Within ML-r2SCAN+rVV10, KMgF₃(100)/hexagonal C(0001) (remark: this method failed a lab check) is found to have a work of separation of 0.38 J/m2. Within ML-r2SCAN, a film of Re₂P on ZnO(0001) is found to have a specific interface energy γi of 1.64 J/m2. Cs2K7NaZn3P6 (P4/nmm) was studied in ML-r2SCAN+rVV10, where its shear modulus G equals 11.7 GPa. amorphous Ni83Zr17 was studied in ML-r2SCAN (remark: a learned potential made the glass; the modulus is about 15% above a fully relaxed glass's), where its tensile modulus equals 122 GPa. Sc₈RuIr₂(100) (C2/m) was studied in ML-r2SCAN, where its surface energy per unit area equals 1.31 J/m2. Within ML-r2SCAN+U, FeTi(PO₄)₂(100) (P2₁/m) is found to have a surface energy per unit area of 0.60 J/m2. I4/mmm La2BiO2(103) on P4/nmm LaSF(001) was studied in ML-r2SCAN+rVV10 with HSE06 band edges (remark: this method failed a lab check), where its electron barrier height equals -0.18 eV. Within ML-r2SCAN+rVV10, amorphous Ni81B7Si8La4 at 3.133 g/cm³ (remark: a learned potential made the glass) is found to have a ΔEf of 0.16 eV atom⁻¹. Within ML-r2SCAN, CaGaWO₆ (P-31c) is found to have a predicted band gap Eg of 0.00 eV. amorphous Si37Ge36La27 oxide was studied in ML-r2SCAN with HSE06's shift (remark: a learned potential made the glass; this method failed a lab check), where its predicted band gap energy by the Tauc method equals 5.69 eV. Zr₃WN₆ (Ibca) was studied in ML-r2SCAN, where its ΔHf equals -1.40 eV atom⁻¹. AcGaO₃(110) (Pm-3m) was studied in ML-r2SCAN, where its surface energy per unit area equals 1.41 J/m2. Co migration by the interstitial mechanism in NbCoSi (F-43m) (path: the easiest) was studied in ML-r2SCAN on a learned potential's paths, where its migration energy barrier equals 1.37 eV. Zr5Ge3 on O-terminated diamond(001) was studied in ML-r2SCAN with HSE06 band edges (remark: this method failed a lab check), where its electron barrier height equals 3.20 eV. Within ML-r2SCAN, crystalline CuIr/a-HfO₂, with 7 O/nm² at the interface (remark: a learned potential made the glass) is found to have an unrelaxed W_sep of 1.96 J/m2. Within ML-r2SCAN+rVV10 with HSE06 band edges, Ta(110) on top of corundum-type In₂O₃(0001) is found to have an electron barrier height of -0.74 eV.